Neither calculated nor measured, every value below is a machine-learned model's estimate of what the named method would find. Some random noise has been added.

Turning to the Ta interstitial at the interface of Si(111) with an overlayer of ZrCu5 (relaxed from COD 1524372) (remark: an idealized interface), the ML-predicted r2SCAN segregation energy per dopant atom amounts to -2.28 eV.
The ML-predicted r2SCAN result for the bulk-to-interface segregation energy of the V3Ge/Si(111) interface with interstitial F (remark: an idealized interface) is -0.6 eV.
System: the In(101)/Sr-ended cubic perovskite-type SrMoO3(001) interface with B at a coverage of 1/4 ML (remark: this method has passed no lab check, and failed one on pairs that react); functional: ML-predicted r2SCAN+rVV10; relaxed adhesion energy (work per area to split the interface, minimized over which surface keeps the impurity): 1.00 J/m².
In the ML-predicted HSE06 description of Ni occupying one Ga site and substitutional C on the As site side by side in zinc-blende GaAs (remark: all defects neutral), the defect-defect binding energy is -0.3 eV.
For the In(101)-on-rock salt-type HfC(001) interface carrying Al at 1.25 monolayer coverage (remark: not checked against measurements), the relaxed interfacial work of separation at the ML-predicted r2SCAN level of theory is 1.1 J/m2.
Modelling the Co-on-Ge substitution and La occupying one Si site in adjacent positions in the SiGe (F-43m) lattice (remark: all defects neutral) with ML-predicted HSE06, one finds that the defect-defect binding energy is 1.89 eV.
In this work, the work of separation (relaxed, with the impurity staying on whichever surface gives the lower energy) for the Sb(0001)/CoSi2(110) (fluorite structure) junction incorporating C at a dose of 4.2e14 cm^-2 (remark: this method has passed no lab check, and failed one on pairs that react) at the ML-predicted r2SCAN+rVV10 level is 1.0 J/m2.
For a system consisting of the amorphous TiZrO4/Ge(001) interface with a single Se atom replacing Ge (remark: an idealized interface; a learned potential made the glass), the ML-predicted r2SCAN interface segregation energy (lowest-energy interface site minus semiconductor bulk site) is -1.68 eV.
For the nearest-neighbour configuration of B substituting for N and N at an interstitial site in orthorhombic Si2N2O, ML-predicted HSE06 gives the pairing energy (isolated neutral defects minus neutral pair, positive if bound) as 4.29 eV.
Entry for the first-neighbour pair formed by Be occupying one Si site and an extra Ta atom between lattice sites in hafnon, HfSiO4 (remark: all defects neutral): ML-predicted HSE06 defect-pair binding energy = about 9.0 eV.
We report the ML-predicted r2SCAN interfacial dopant segregation energy for an interface between amorphous SrO and SiGe(001) containing the Al_Si substitutional defect (remark: an idealized interface; a learned potential made the glass) as -0.5 eV.
